Formula, Symmetry, System, Theory, Remark, Result
SrMg2S3, P-3m1, Ru substitutional on Mg, ML-r2SCAN with HSE06 band edges, further charges may be stable, (+1/0) CTL above the VBM 1.23 eV
La3ZnGaS7, P63, "Zr on La's site, in the growth that favours it most", ML-r2SCAN with HSE06 band edges, further charges may be stable, formation energy (EF = Eg/2) 1.09 eV